{"formula": "CuAu₂", "sg": "P6₃/mmc", "xc": "ML-r2SCAN", "intraband plasma energy at the r2SCAN level [eV]": 7.63}
{"formula": "amorphous Ti63Si37 oxynitride with 35% N", "xc": "ML-r²SCAN with HSE06's shift", "remark": "a learned potential made the glass; this method failed a lab check", "predicted optical band gap (Tauc) [eV]": 3.33}
{"formula": "amorphous Au48Co35Fe17", "xc": "ML-r2SCAN", "remark": "a learned potential made the glass", "energy of formation [eV/atom]": 0.08}
{"formula": "Cu₄Ti₃O₈", "sg": "R32", "xc": "ML-r²SCAN+U", "bulk elastic modulus [GPa]": 146}
{"formula": "V₃S (100) (I4̄2m)/SiSe₂ (010) (Ibam) contact", "xc": "ML-r²SCAN+rVV10 with HSE06 band edges", "remark": "this method failed a lab check", "n-type Schottky barrier height [eV]": 1.04}
{"formula": "Tm₆YP₃S₆", "sg": "P3̄1m", "case": "C_{P}", "xc": "ML-r²SCAN+rVV10 with HSE06 band edges", "remark": "further charges may be stable; 4f levels left out", "(+/0) level relative to the valence band maximum [eV]": 0.01}
{"formula": "non-crystalline Ge–Te–Se (4 at.% Ge, 18 at.% Te and 78 at.% Se)", "xc": "ML-r²SCAN+D3", "remark": "a learned potential made the glass", "ΔEf [eV/atom]": 0.06}
{"formula": "amorphous SiO2/HfO2 with an oxide layer of 75% Al and 25% P", "xc": "ML-r2SCAN", "remark": "a learned potential made the glass; this method failed a lab check; the HfO2 is largely crystalline", "shift in threshold voltage [V]": 0.055}